Surrogate-model predictions

1. InGaZnO4 (P2/m), complex formed by phosphorus on the gallium site and an oxygen vacancy, chemically ordered alloy: estimated HSE (remark: shallow levels aren't counted) trap level Et − Ev (+2/0) 2.86 eV
2. zinc-blende CdTe (F-43m), complex formed by fluorine on the tellurium site and zinc on the cadmium site: estimated HSE E_bind (Fermi energy at mid-gap, positive means attraction) 0.08 eV
3. monoclinic HfO2 (P21/c), Na on Hf's site next to interstitial F: ML-estimated HSE E_bind (Na_Hf^{-1} + F_i^{-1} -> (Na_Hf–F_i)^{-2}, positive means attraction) 1.63 eV
4. MgO (Fm-3m), Cd migration by the interstitial mechanism, rock-salt, charge +2: ML-predicted r²SCAN migration barrier 1.06 eV
5. alpha-Al2O3 (R-3c), complex formed by tin on the aluminum site and a vanadium interstitial defect: ML-predicted HSE E_bind (neutral defects, positive means attraction) 2.24 eV
6. diamond-cubic Si, vacancy-assisted diffusion of substitutional antimony on silicon sites, q=+2: ML-estimated r²SCAN migration barrier 1.6 eV
7. cuprite (Cu2O), complex formed by fluorine on the oxygen site and a beryllium interstitial defect: ML-HSE (remark: shallow levels aren't counted) trap depth Ec − Et (+1/0) 0.56 eV
8. β-Si3N4, antimony interstitial migration, q=0: surrogate r²SCAN migration barrier 0.2 eV
9. argutite (GeO2), complex formed by iron on the germanium site and antimony on the germanium site: ML-HSE E_bind (Fe_Ge^{+1} + Sb_Ge^{+1} -> (Fe_Ge–Sb_Ge)^{+2}, positive means attraction) -0.2 eV
10. 4H-SiC (P63mc), Au on C's site next to N on C's site: ML-predicted HSE (remark: shallow levels aren't counted) trap level Et − Ev (+2/+1) 0.46 eV
11. zinc-blende ZnTe, hydrogen interstitial migration, q=-1: estimated r²SCAN migration barrier 0.88 eV
12. BN (F-43m), complex formed by chlorine on the nitrogen site and silicon on the boron site: ML-estimated HSE (remark: shallow levels aren't counted) trap level Et − Ev (+1/0) 5.49 eV
13. zinc-blende GaP (F-43m), complex formed by carbon on the phosphorus site and cadmium on the gallium site: ML-estimated HSE E_bind (C_P^{-1} + Cd_Ga^{-1} -> (C_P–Cd_Ga)^{-2}, positive means attraction) -0.39 eV
14. wurtzite AlN (P63mc), complex formed by calcium on the aluminum site and nitrogen on the aluminum site: estimated HSE E_bind (Ca_Al^{-1} + N_Al^{+2} -> (Ca_Al–N_Al)^{+1}, positive means attraction) 1.97 eV
15. orthorhombic YF3, nitrogen interstitial migration, q=+3: ML-predicted r²SCAN migration barrier 1.01 eV
16. wurtzite ZnO, complex formed by sodium on the zinc site and a fluorine interstitial defect: ML-HSE (remark: shallow levels aren't counted) trap depth Ec − Et (0/-1) 1.85 eV